Surrogate-model predictions

Calculations on interstitial Mn with charge +3 in TiO2 (rutile) with surrogate r2SCAN yield a long-range migration barrier of 0.86 eV.
With ML-estimated HSE06, we obtain for the first-neighbour pair formed by S substituting for O and a single O vacancy in crystalline InGaZnO4, with Ga and Zn ordered in rows (remark: shallow levels aren't counted) a ε(+6/+4) above the valence band maximum of 0.02 eV.
Calculations on Ni at a site normally held by Ga as a nearest neighbour of substitutional Ti on the Ga site in monoclinic Ga2O3 with ML-HSE06 (remark: shallow levels aren't counted) yield a E(+2/+1) − E_VBM of 0.69 eV.
Calculations on a complex of substitutional F on the C sublattice and In on the Si site in 4H-SiC (P63mc) with surrogate HSE06 yield a binding energy of the pair in charge state -1 of 1.49 eV.
Calculations on Si in place of one Al atom paired with a Si atom occupying an Al site in α-Al2O3 with ML-predicted HSE06 yield a fixed-charge binding energy for Si_Al(+1) + Si_Al(+1) → Si_Al–Si_Al(+2) of -0.4 eV.
Calculations on a nearest-neighbor pair of a missing tungsten atom and rhenium replacing a tungsten atom in 2H-WS2 (P63/mmc) with estimated HSE06 (remark: shallow levels aren't counted) yield a 0/-1 level, VBM-referenced of 0.27 eV.
With ML-estimated HSE06, we obtain for Cd on In's site next to Zn on Ga's site in CuAu-I ordered InGaAs2 (P-4m2) (an ordered alloy) a binding energy (positive if they attract) (between neutral defects) of -0.01 eV.
With ML-estimated HSE06, we obtain for the +3 state of diffusing Ru interstitials in ZnO (wurtzite) a rate-limiting migration barrier of 1.44 eV.
With surrogate HSE06, we obtain for silicon replacing a nitrogen atom beside germanium at an aluminum site in wurtzite AlN (remark: shallow levels aren't counted) a ε(+1/0) above the valence band maximum of 1.77 eV.
Calculations on the Cr interstitial in the first coordination shell of O on the C sublattice in diamond with surrogate HSE06 (remark: shallow levels aren't counted) yield an energy of the 0/-1 transition above the valence band top of 3.98 eV.
With surrogate HSE06, we obtain for the O vacancy adjacent to the Cu interstitial in monoclinic ZrO2 a binding energy when E_F lies at the host's own trapped hole's level of -0.77 eV.
Calculations on Nb on Ge's site next to interstitial C in germanium with surrogate HSE06 yield a charge-conserving binding energy for Nb_Ge(+1) + C_i(-1) + e⁻ → Nb_Ge–C_i(-1) of 1.22 eV.
Calculations on Mn at a site normally held by In as a nearest neighbour of the V_In defect in bixbyite In2O3 (Ia-3) with ML-estimated HSE06 (remark: shallow levels aren't counted) yield a transition level above valence band (+2/+1) of 0.67 eV.
With surrogate HSE06, we obtain for the B_Si-Fe_Si pair in α-quartz SiO2 (P3221) an equilibrium binding energy at mid-gap of -0.82 eV.
Calculations on Na in place of one Ga atom beside a Mg atom occupying a Ga site in wurtzite GaN (P63mc) with estimated HSE06 yield a fixed-charge binding energy (q = -3) of -1 eV.
With ML-estimated HSE06, we obtain for the C_N-Te_N complex in β-Si3N4 (remark: shallow levels aren't counted) an energy of the +2/+1 transition below the conduction band bottom of 4.78 eV.
Calculations on Na substituting for Si next to S on the O site in sinoite (Si2N2O) with ML-estimated HSE06 yield an energy lowering upon pairing, Na_Si(+1) + S_O(+1) → Na_Si–S_O(+2) of 4.75 eV.
With ML-HSE06, we obtain for Mo migration by the interstitial mechanism in GaSb (F-43m) (zinc-blende, charge 0) a migration barrier of 1 eV.
With ML-predicted HSE06, we obtain for the nearest-neighbour configuration of the O interstitial and K substituting for La in A-type La2O3 (remark: shallow levels aren't counted) a (0/-2) level measured from the valence band maximum of 1.36 eV.
Calculations on Cu on the Si sublattice in the first coordination shell of substitutional Sb on the Hf site in HfSiO4 (I41/amd) with estimated HSE06 (remark: shallow levels aren't counted) yield a transition level for 0/-1 relative to the VBM of 1.86 eV.
Calculations on interstitial Co next to interstitial Na in diamond cubic Si (Fd-3m) with ML-estimated HSE06 yield an equilibrium binding energy at the valence band's top of -0.28 eV.
Calculations on a complex of O on the N site and an extra, interstitial Ni atom in bulk hexagonal BN with surrogate HSE06 (remark: shallow levels aren't counted) yield a transition level above valence band (+2/+1) of 0.47 eV.
With estimated HSE06, we obtain for Ta on Cu's site next to interstitial Li in cuprite Cu2O (remark: shallow levels aren't counted) a transition level above valence band (+2/+1) of 1.11 eV.
Calculations on Hf migration by the vacancy mechanism in Y2O3 (Ia-3) (bixbyite, on Y's site, paired with a vacancy of Y, charge -2) with ML-predicted HSE06 yield a migration barrier of 2.88 eV.
With ML-HSE06, we obtain for Hf substituting for Mo and As on the Mo sublattice on neighbouring sites in bulk 2H-MoS2 an energy released by the reaction As_Mo(0) + Hf_Mo(0) → As_Mo–Hf_Mo(0) of 0.62 eV.
With ML-predicted HSE06, we obtain for the P_O-Sc_Hf complex in monoclinic HfO2 (remark: shallow levels aren't counted) a ε(+6/+4) above the valence band maximum of 1.37 eV.
Calculations on the N_Te substitutional defect adjacent to substitutional I on the Te site in zinc-blende CdTe with estimated HSE06 yield a binding energy with the Fermi level at the conduction band's bottom of 0.38 eV.
Calculations on a nearest-neighbor pair of Sr in place of one Hf atom and substitutional Re on the Zr sublattice in HfZrO4 (Pc) (an ordered alloy) with ML-predicted HSE06 yield a neutral binding energy of 4.93 eV.
Calculations on the interstitial Hf atom in charge state +4 in Sc2O3 (Ia-3) (bixbyite) with estimated r2SCAN yield a migration barrier of 2.26 eV.
Calculations on the +4 state of Si_int in SnO (tetragonal) with ML-estimated HSE06 yield an activation energy for migration of 1.42 eV.
Calculations on the 0 state of C(P) diffusing via V(P) in InP (zinc-blende) with ML-r2SCAN yield a long-range migration barrier of 2.23 eV.
With ML-predicted HSE06, we obtain for the Se_As-K_i pair in ZB GaAs (remark: shallow levels aren't counted) a +2/0 level relative to the VBM of 1.21 eV.